Approximate values from a learned model for real and hypothetical materials (not first-principles results)

1. Pt2IrAg2CoBa6 (P-6m2, No. 187): ML-DFT (r2SCAN) maximum plasma frequency 1.78 eV